Estimates for ideal, clean interfaces

{"compound": "hexagonal Zr (10-10)/cubic PdCu3 (100)", "method": "estimated r2SCAN+rVV10", "ideal work of separation (W_sep) [J m-2]": 3.91}
{"compound": "Ir(111) on MgF2(110) (rutile structure)", "method": "estimated r2SCAN+rVV10", "remark": "this method failed a lab check: a work of adhesion's change between two substrates", "separation work [J m-2]": 0.59}
{"compound": "B2 TmTl (110)/trigonal PtSe2 (0001)", "method": "estimated r2SCAN+rVV10", "ideal work of separation (W_sep) [J m-2]": 1.52}
{"compound": "monoclinic SrNb2O6 (101)/cubic BAs (111)B", "method": "estimated r2SCAN+rVV10", "ideal work of separation (W_sep) [J m-2]": 0.86}
{"compound": "MoSi-terminated A15-structured Mo3Si (001)–La (111) interface", "method": "estimated r2SCAN+rVV10", "remark": "this method has passed no lab check, and failed one on pairs that react", "separation work [J m-2]": 3.05}
{"compound": "tetragonal TaAs (001)/antifluorite K2Te (111)", "method": "estimated r2SCAN+rVV10", "remark": "this method failed a lab check: work of separation", "ideal work of separation (W_sep) [J m-2]": 0.73}
{"compound": "tetragonal Zr2Si (001)/cubic LaTe (100)", "method": "estimated r2SCAN+rVV10", "ideal work of separation (W_sep) [J m-2]": 1.78}
{"compound": "Fm-3m HfN(100) on I-42m Zr3GeO8(001)", "method": "estimated r2SCAN+rVV10", "remark": "this method failed a lab check: work of separation", "ideal work of separation (W_sep) [J m-2]": 2.57}
{"compound": "kesterite-type Cu2ZnSnS4 (100)/tetragonal Si3Ge (110) [diamond structure (100)]", "method": "estimated r2SCAN+rVV10", "ideal work of separation (W_sep) [J m-2]": 1.32}
{"compound": "trigonal ZrTe2 (0001)/cubic SrTe (100)", "method": "estimated r2SCAN+rVV10", "remark": "this method failed a lab check: work of separation", "ideal work of separation (W_sep) [J m-2]": 0.34}
{"compound": "cubic YbHg (110)/tetragonal ZrSiS (001)", "method": "estimated r2SCAN+rVV10", "ideal work of separation (W_sep) [J m-2]": 1.44}
{"compound": "cubic Laves phase ScNi2 (100)/1T-PtTe2 (0001)", "method": "estimated r2SCAN+rVV10", "ideal work of separation (W_sep) [J m-2]": 2.21}
{"compound": "orthorhombic Bi2GeO5 (100)/cubic Cu3TaS4 (100)", "method": "estimated r2SCAN+rVV10", "ideal work of separation (W_sep) [J m-2]": 0.64}
{"compound": "I4/mmm La2BiO2(101) on Pnma TiB(101)", "method": "estimated r2SCAN+rVV10", "ideal work of separation (W_sep) [J m-2]": 2.58}
{"compound": "CaCu5-type ThIr5 (11-21)/α-W (111)", "method": "estimated r2SCAN+rVV10", "ideal work of separation (W_sep) [J m-2]": 5.18}
{"compound": "Zn(0001) on ReO3(110) (rhenium trioxide structure)", "method": "estimated r2SCAN+rVV10", "remark": "this method has passed no lab check, and failed one on pairs that react", "separation work [J m-2]": 0.59}